Estimates, from a fitted model

# ML-estimated band gap [eV]; ML-estimated volume per atom [Å³]
strontium lithium zirconium selenide (SrLi2ZrSe4) (I-42m): 2.4 24
MnZn(SnN2)2: 1.3 12.7
Pr3Sn2Se8Br: 1.2 26
thulium yttrium nitride (Tm0.8Y0.2N): 1.7 14.0
copper rubidium oxide (Cu3.92Rb0.08O3): 1.4 12.3
Sm4Ga2O9: 4.9 14.8
zinc cadmium aluminum telluride (Zn0.0926Cd0.8334Al0.066Te1.008) (P63mc): 1.7 33
lanthanum thallium selenide (LaTlSe2): 1.9 31
strontium silver tin telluride (SrAg2SnTe4): 0.77 31
Sr2.76Ba0.24Si2Sb4: 0.8 32
KNdGeS4: 3.2 26
Mg0.2Ni0.8O: 3.9 9.2
ordered SrSe0.8S0.2: 3.8 30
Br0.5CdCl1.5 (P-3m1): 5.3 26
gold potassium tantalum sulfide (AuK2TaS4): 2.6 27
SrHf(PSe4)2: 1.7 27